Formula & Theory & Remark & Work of separation per unit area [J/m²] \\
\hline
rhombohedral NaHoS2(0001) on a tetragonal SnO2(100) substrate, coincidence cell 2 & ML-r2SCAN+rVV10 & this method failed a lab check & 0.42 \\
cubic Cr(110) on a tetragonal HfSiO4(110) substrate, coincidence cell 2 & ML-r2SCAN+rVV10 & this method failed a lab check & 1.90 \\
Fm-3m Al(100) on P63/mmc Hf2GaAs(10-11) & ML-r2SCAN+rVV10 & this method failed a lab check & 2.39 \\
cubic Ar(111) on a tetragonal BaSe3(100) substrate, coincidence cell 2 & ML-r2SCAN+rVV10 & this method failed a lab check & 0.12 \\